ML-r2SCAN with HSE06's shift gives melt-quenched amorphous SiAlOx (Si:Al = 87:13) (remark: a learned potential made the glass; this method failed a lab check) an estimated optical band gap Eg from the Tauc plot of 7.31 eV.

ML-r2SCAN with HSE06's shift gives melt-quenched amorphous AlLaHfOx (Al:La:Hf = 81:10:9) (remark: a learned potential made the glass; this method failed a lab check) an estimated optical band gap Eg from the Tauc plot of 6.18 eV.

ML-r2SCAN with HSE06 band edges predicts that the Cl_O defect in monoclinic InAlSnO5 [P2/m] (remark: further charges may be stable) has a (+/0) level relative to the valence band maximum of 3.63 eV.

an ML model of a dielectric-dependent hybrid + spin-orbit coupling gives K0.5Ag0.5TaO3/K0.5Na0.5NbO3 on Ba0.5Sr0.5Hf0.25Sn0.75O3(001) (remark: this method failed a lab check) a barrier height for holes going from K0.5Ag0.5TaO3 to K0.5Na0.5NbO3 of -0.07 eV.